Surrogate-model predictions

compound & functional & remark & result \\
\hline
rhombohedral LaCuO2(01-12)/cubic SrSe(100) junction & ML-estimated r2SCAN+rVV10 & - & interface separation energy 0.6 J/m2 \\
Pm-3m BaNbO3(100) on P63/mmc Ru(10-10) & ML-estimated r2SCAN+rVV10 & - & interface separation energy 3.1 J/m2 \\
Al3Sc(111) in contact with Si-ended W5Si3(110) & ML-estimated r2SCAN+rVV10 & this method has passed no lab check, and failed one on pairs that react & work of interfacial separation per unit area 2.4 J/m2 \\
tetragonal Ta2Ni(110)/trigonal PtSe2(0001) junction & ML-estimated r2SCAN+rVV10 & - & interface separation energy 2.5 J/m2 \\
P4/mmm BaNb7O9(001) on Im-3m Fe(111) & ML-estimated r2SCAN+rVV10 & - & interface separation energy 1.9 J/m2 \\
cubic ScPt(110)/monoclinic Nb2Se3(10-1) junction & ML-estimated r2SCAN+rVV10 & - & interface separation energy 1.4 J/m2 \\
cubic Co2MnGa(110)/cubic LaPt2(110) junction & ML-estimated r2SCAN+rVV10 & - & interface separation energy 3.3 J/m2 \\
Cd(0001) in contact with BiOCl(001) & ML-estimated r2SCAN+rVV10 & this method failed a lab check: a work of adhesion's change between two substrates & work of interfacial separation per unit area 0.4 J/m2 \\